Rough figures, taken from calculations and perturbed at random

| compound | space group | system | theory | remark | result |
|---|---|---|---|---|---|
| monoclinic HfO2 | - | Sc at a site normally held by Hf and Y on the Hf sublattice on neighbouring sites | approximate HSE06 | the host may rearrange around Sc_Hf–Y_Hf(+2); the host may rearrange around Sc_Hf(+1); the host may rearrange around Y_Hf(+1) | binding energy for Sc_Hf(+1) + Y_Hf(+1) → Sc_Hf–Y_Hf(+2) 1.14 eV |
| diamond | - | nearest-neighbour configuration of one O atom in place of a host C atom and O on the C sublattice | approximate HSE06 | - | binding energy associated with O_C(-1) + O_C(-1) → O_C–O_C(-2) 3.84 eV |
| diamond cubic Si | - | nearest-neighbour pair of O at an interstitial site and B at a site normally held by Si | approximate HSE06 | - | binding energy for all-neutral constituents 0.18 eV |
| alpha-quartz SiO2 | - | C_O substitutional defect immediately neighbouring the O monovacancy | approximate HSE06 | C_O–v_O(+1) has rearranged away from the named sites | binding energy (positive if they attract) (C_O(+1) + v_O(0) → C_O–v_O(+1)) 2.45 eV |
| beta-Ga2O3 | - | Be_Ga-V_Ga pair | approximate HSE06 | Be_Ga–v_Ga(0) can rearrange into a lower defect; Be_Ga–v_Ga can rearrange into a lower defect | transition level above valence band (0/-2) 1.94 eV |
| monoclinic ZrO2 | P21/c | H interstitial adjacent to a single C atom replacing O | approximate HSE06 | - | energy released by the reaction C_O(0) + H_i(+1) → C_O–H_i(+1) 1.49 eV |
| rhombohedral LaAlO3 | R-3c | F on O's site next to a vacancy of Al | approximate HSE06 | - | binding energy when E_F lies at the conduction band's bottom 1.41 eV |
| bulk 2H-WS2 | - | H_i defect adjacent to Re on the W sublattice | approximate HSE06 | the donor level of Re_W is probably too deep | energy released by the reaction Re_W(0) + H_i(0) → Re_W–H_i(0) 0.73 eV |